Machine-learning estimates for materials that may not exist.

Bi2In5 (P-1) | ML-r²SCAN | rigidity modulus: 7.9 GPa
AlAgBr4 (P-42c) | ML-r²SCAN | rigidity modulus: 4.04 GPa
Na2FeGaSi4O12 (C2) | ML-r2SCAN+U | rigidity modulus: 71 GPa
Eu2(CN2)Cl2 (C2/m) | ML-r²SCAN | rigidity modulus: 18.8 GPa